Task: estimate the ML-DFT-HSE06 result for an Al dopant on a Be site (AlBe) in Ag15 B1 Be3 S18 Sn3 (P-1) (remark: further charges may be stable).
Answer: transition level above valence band (+1/0) 1.6 eV

Q: What does ML-DFT-HSE06 give for F3 Sn1 (P21)?
A: The electronic permittivity is 2.7.

Q: What does ML-r2SCAN+rVV10 give for TaCoTe4 in bilayer form (remark: this method failed a lab check)?
A: The work of separation is 0.36 J/m².

Task: estimate the ML-DFT-HSE06 result for Br vacancy in ScBr3 (P-3c1) (remark: further charges may be stable).
Answer: transition level above valence band (0/-1) 3.6 eV

Task: estimate the ML-r2SCAN+rVV10 result for Cl6 Ir1 K3 (P21/c).
Answer: mean electron effective mass 2.4 electron masses

Task: estimate the ML-r2SCAN+rVV10 result for Ba3 Fr3 K1 S16 Sr1 Te8 (Cmmm).
Answer: estimated band gap 0.7 eV

Q: What does ML-DFT-r2SCAN give for the (001) facet of Cs1 Nb4 Sn4 (Pnma)?
A: The surface energy is 0.1 J/m².

Task: estimate the ML-r2SCAN+rVV10 result for copper niobate (Imm2).
Answer: bulk modulus 167 GPa